| crystal | method | remark | work of separation [J/m^2] |
|---|---|---|---|
| trigonal PbSb2O6(10-12) covered by orthorhombic BaAu2P4(001) | ML-r2SCAN+rVV10 | this method failed a lab check | 1.31 |
| P212121 BaSiO3(001) on P21/c As2Se3(010) | ML-r2SCAN+rVV10 | this method failed a lab check | 0.35 |
| trigonal SiO2(10-10) covered by cubic ThN(111) | ML-r2SCAN+rVV10 | this method failed a lab check | 3.58 |
| hexagonal NbAu2(11-20) covered by tetragonal ZnSnP2(110), coincidence cell 4 | ML-r2SCAN+rVV10 | this method failed a lab check | 2.30 |
| tetragonal Ag2ZnSnS4(001) covered by cubic LaZn(110) | ML-r2SCAN+rVV10 | this method failed a lab check | 2.15 |
| orthorhombic FeAs2(101) covered by rhombohedral Ba2BiSbO6(11-20), coincidence cell 2 | ML-r2SCAN+rVV10 | this method failed a lab check | 1.22 |
| orthorhombic SrCaGe(001) covered by orthorhombic Y3Ge5(010) | ML-r2SCAN+rVV10 | this method failed a lab check | 1.39 |
| La3C2(001) [Pnma] covered by cubic Al(100) | ML-r2SCAN+rVV10 | this method failed a lab check | 1.90 |
| cubic CdTe(110) covered by rhombohedral RbNdO2(0001) | ML-r2SCAN+rVV10 | this method failed a lab check | 0.23 |
| hexagonal Ti5Si3(10-11) covered by W(110) [Im-3m], coincidence cell 2 | ML-r2SCAN+rVV10 | this method failed a lab check | 4.66 |
| monoclinic SrBiO3(010) covered by orthorhombic SiSe2(010) | ML-r2SCAN+rVV10 | this method failed a lab check | 0.27 |
| Fm-3m Na2O(111) on R-3m Bi2Te2Se(0001), fit 2 | ML-r2SCAN+rVV10 | this method failed a lab check | 0.28 |
| rhombohedral KPrO2(10-14) covered by hexagonal NbSi2(0001) | ML-r2SCAN+rVV10 | this method failed a lab check | 1.16 |
| hexagonal LaZn5(0001) covered by cubic ScPt(110) | ML-r2SCAN+rVV10 | this method failed a lab check | 2.68 |
| P-4m2 HgCdTe2(100) [zincblende (110)] on Fm-3m PbTe(111) | ML-r2SCAN+rVV10 | this method failed a lab check | 0.36 |
| orthorhombic BaTiO3(100) covered by rhombohedral KBiS2(10-14) | ML-r2SCAN+rVV10 | this method failed a lab check | 1.21 |